A fitted model's guesses for materials that may not exist (not simulated directly).

Q: What does ML-r²SCAN give for the (40-1) face of Ag$_3$(O$_2$)F$_2$ (C2/m)?
A: The work function φ is 5.9 eV.

Task: estimate the ML-HSE result for Ba$_3$Cu$_3$B$_4$O$_{12}$ (I4/mcm).
Answer: high-frequency relative permittivity 3.1

Q: What does ML-r2SCAN+rVV10 with HSE06 band edges give for Cu(001) on Sr-ended SrZrO3(101) (orthorhombic perovskite structure)?
A: The Schottky barrier height for electrons is 1.8 eV.

Task: estimate the ML-DD-r2SCANH with spin-orbit coupling result for the calcium yttrium aluminum oxide Ca$_6$Y$_2$Al$_4$O$_{15}$ (P2/c).
Answer: estimated energy gap 7.4 eV

Task: estimate the ML-r²SCAN result for MgMnAl9 (P63/mmc).
Answer: ΔH$_f$ 0.0 eV/atom

Q: What does ML-DD-RSH-CAM give for Co on Mg's site in SrMg2S3 (P-3m1) (remark: further charges may be stable)?
A: The (0/+) charge transition level above the VBM is 0.7 eV.

Q: What does ML-GGA-PBEsol give for the bismuth indium oxide Bi$_6$In$_2$O (Fm-3m)?
A: The shear modulus μ is 9 GPa.

Task: estimate the ML-r²SCAN result for Al$_{0.47}$Si$_{0.32}$Mg$_{0.21}$O$_{1.55}$ glass (remark: a learned potential made the glass).
Answer: total dielectric constant (electronic + ionic) 7.1